# Machine-learning estimates (not calculations)

Crystal; Symmetry; Functional; Result
LaS/Ga2AsP(110) interface; -; ML-DFT (r2SCAN); interface energy 0.58 J m-2
K3Co(BH4)6; P2_1/c, No. 14; ML-r2SCAN and HSE06; static relative permittivity 4.97